Machine-learning estimates, not calculations

compound, symmetry, system, theory, result
wurtzite GaN, P6_3mc, phosphorus-for-nitrogen substitution adjacent to a hafnium-for-gallium substitution, ML-predicted HSE06 hybrid DFT, "pairing energy (Hf_Ga^• + P_N^× → (Hf_Ga-P_N)^•, isolated defects minus complex) -0.22 eV"
4H-SiC, -, indium-for-carbon substitution adjacent to a carbon-on-silicon antisite, surrogate HSE06 hybrid DFT, "pairing energy (C_Si^× + In_C^•• → (C_Si-In_C)^••, isolated defects minus complex) 2.26 eV"
monoclinic HfO2, P2_1/c, nickel interstitial adjacent to a nitrogen interstitial, ML-HSE06 hybrid DFT, "pairing energy (N_i^•• + Ni_i^••• → (N_i-Ni_i)^•••••, isolated defects minus complex) -1.01 eV"
monoclinic ZrO2, -, rhenium-for-zirconium substitution adjacent to an aluminum-for-zirconium substitution, surrogate HSE06 hybrid DFT, "pairing energy (Al_Zr′ + Re_Zr^•• → (Al_Zr-Re_Zr)^•, isolated defects minus complex) 0.65 eV"